Output of a DFT surrogate for materials that may not exist

ML-r2SCAN run on Fr3LiHfO4 (P21/m), (001) surface finished: surface energy γ = 0.21 J m⁻²
ML-r2SCAN+rVV10 run on ScPd2Zn3 (P6/mmm), (10-13) surface finished: surface energy γ = 1.64 J m⁻²
ML-r2SCAN+rVV10 run on GaAlO2 (R-3m), (0001) surface finished: surface energy γ = 1.07 J m⁻²
ML-r2SCAN run on Pd4AlBi2 (I4/mcm), (110) surface finished: surface energy γ = 0.66 J m⁻²
ML-r2SCAN run on Al3Sn11Te2Pt24 (R3m), (11-20) surface finished: surface energy γ = 1.21 J m⁻²
ML-r2SCAN run on molybdenum trisulphide (R-3), (11-23) surface finished: surface energy γ = 0.16 J m⁻²
ML-PBEsol run on Sc5Ge4 (Pnma), (010) surface finished: surface energy γ = 1.29 J m⁻²
ML-r2SCAN+rVV10 run on C8H13ClN4O3 (C2), (010) surface finished: surface energy γ = 0.18 J m⁻²
ML-r2SCAN run on PrTcGaH2 (Cmcm), (112) surface finished: surface energy γ = 1.12 J m⁻²
ML-r2SCAN run on Ti2SiAl (P6_3/mmc), (20-21) surface finished: surface energy γ = 1.84 J m⁻²
ML-PBEsol run on TlV3O8 (R-3m), (0001) surface finished: surface energy γ = 0.16 J m⁻²
ML-r2SCAN+rVV10 run on Mo3Sb4AsS2 (I4/mmm), (105) surface finished: surface energy γ = 1.26 J m⁻²